formula	symmetry	theory	remark	result
CaCd2P2(10-11)/silicon(110) heterointerface, coincidence cell 3	-	ML-r2SCAN+rVV10 with HSE06 band edges	-	valence offset (film less substrate) -0.1 eV
K6Co2Ni3Sb15O35	P-1	ML-r2SCAN+U	-	electron effective mass 1.8 electron masses
(001)-oriented monoclinic CsTl3Se2 surface	No. 12	ML-r2SCAN+rVV10	-	surface energy 0.2 J/m²
film of Na4OI2(001) on Zr5Ge3(0001)	-	ML-r2SCAN+rVV10	this method failed a lab check	work of separation 0.8 J/m²
amorphous La52Nb28Ba20 oxide	-	ML-r2SCAN+rVV10	a learned potential made the glass	density 5.6 g/cm³
GaAs/AlAs0.8125Sb0.1875 on AlAs0.8125Sb0.1875(001)	-	ML-HSE06 with spin–orbit coupling	this method failed a lab check	electron barrier from the first layer into the second 0.3 eV
hexagonal Ti5Sb3S	No. 193	ML-DFT (r2SCAN)	-	bulk modulus 119 GPa
orthorhombic La6Ti4CoH3N11	No. 71	ML-DFT (r2SCAN)	-	hole mass 2.3 m_e
trigonal SnTe2	No. 164	ML-r2SCAN+rVV10	-	mean linear thermal expansion at 300 K 14 ppm/K
orthorhombic ordered Ga2Sn1.5Ge0.5S7	No. 36	ML-DFT (r2SCAN)	-	static dielectric constant 11
tetragonal ordered Hf0.5Ti0.5IrPt2	No. 139	ML-DFT (r2SCAN)	-	formation energy -0.9 eV per atom
Ba2Sr5V3Pt36Au13	Cmmm	ML-DFT (r2SCAN)	-	formation energy -0.5 eV per atom